Estimates, from a fitted model

# ML-estimated Debye temperature [K]; ML-estimated Young modulus [GPa]
I4/m Sr2CuTe0.87W0.13O6 | 392, 142
Sr2MgSb2 | 226, 53
AlP3Ge | 452, 133
K2S4W | 168, 17.9
YCo6Sn6 | 384, 190
Li2CeP2 | 378, 92
GdNb2Ge2C | 361, 208
I4/mmm ZrCr2Sn | 353, 156
MoCoP2 | 548, 309
Mn2.66Rh5C0.04B1.96 | 354, 221
ordered Ge0.5Sn1.5Li | 215, 47.7
La11Au4Fe9 | 167, 49.6
KZr3Ru2O9 | 472, 190
La2Rh3Si5 | 376, 175
TmMn4Ga8 | 353, 154
La6ZnP15 | 333, 100
TeAsS | 181, 30.3
As0.75P0.25 | 244, 60
Ca2CuTeO6 | 458, 153
Au0.06Pd0.94Te2 | 206, 72
Ti2CrB2 | 814, 419
Mo0.99W0.01 | 454, 330
La3Pb4Pt3 | 179, 82
Sr2Ag6As5 | 201, 67